Machine-learning estimates, not calculations

* fcc Cu (111)/A15 Cr3Si (110): ML-r2SCAN+rVV10 ideal work of separation 3.86 J/m²
* marcasite-type NiSb2 (010)/cubic ScB12 (110): ML-r2SCAN+rVV10 ideal work of separation 2.11 J/m²
* Fm-3m Cs2TeCl6(100) on P3121 GeO2(01-11): ML-r2SCAN+rVV10 ideal work of separation 0.4 J/m²
* tetragonal Nb5Te4 (110)/marcasite-type CuSe2 (010): ML-r2SCAN+rVV10 ideal work of separation 0.69 J/m²